Compound	Method	Remark	Result
Fm-3m BaS(100) on R-3m Sr3P2O8(01-12)	ML-r²SCAN+rVV10 with HSE06 band edges	-	valence band offset ΔE_v (positive if lower in Sr3P2O8) 2.46 eV
film of RbSmS2(0001) on InSe(0001) (P63/mmc)	ML-r²SCAN+rVV10 with HSE06 band edges	4f levels left out	valence band offset ΔE_v (positive if lower in InSe) 1.16 eV
P2/c ZnWO4(010) on Fm-3m BaS(100)	ML-r²SCAN+rVV10 with HSE06 band edges	-	valence band offset ΔE_v (positive if lower in BaS) -2.21 eV
P21/c NdS2(100) on P-3m1 HfSe2(0001)	ML-r²SCAN+rVV10 with HSE06 band edges	4f levels left out	valence band offset ΔE_v (positive if lower in HfSe2) -0.16 eV